Estimated by a model fitted to DFT

Compound & Theory & Remark & W_sep [J/m2] \\
\hline
orthorhombic Nb₂C (011) on InSe (0001) [P6₃/mmc] & ML-estimated r2SCAN+rVV10 & this method failed a lab check: work of separation & 1.36 \\
hexagonal WC (10-10) on rhombohedral RbLuO₂ (0001) & ML-estimated r2SCAN+rVV10 & this method failed a lab check: work of separation & 0.69 \\
orthorhombic LaAsTe (101) on orthorhombic Rb₂PtS₂ (011) & ML-estimated r2SCAN+rVV10 & - & 0.37 \\
cubic SrHg (111) on hexagonal TaS₂ (0001) & ML-estimated r2SCAN+rVV10 & - & 1.83 \\
orthorhombic SrY₂O₄ (100) on tetragonal BaHBr (001) & ML-estimated r2SCAN+rVV10 & - & 0.3 \\
Pnnm CuSe2(101) on P-31c Ti6O(0001) & ML-estimated r2SCAN+rVV10 & - & 4.16 \\
orthorhombic BaMgF₄ (010) on orthorhombic KAuO₂ (010) & ML-estimated r2SCAN+rVV10 & - & 0.34 \\
cubic YSe (100) on cubic MgAl₂O₄ (100) & ML-estimated r2SCAN+rVV10 & this method failed a lab check: work of separation & 1.94 \\